Estimated by a model fitted to DFT

At the estimated HSE06 level, the Lu_C–V_C complex with charge +1 in SiC (space group F-43m) (3C) shows a migration barrier of 6.49 eV.
According to estimated r2SCAN, iron migration by the interstitial mechanism in HfO2 (space group Pca21) (polar orthorhombic, charge +3) has a hopping barrier for long-range diffusion of 2.94 eV.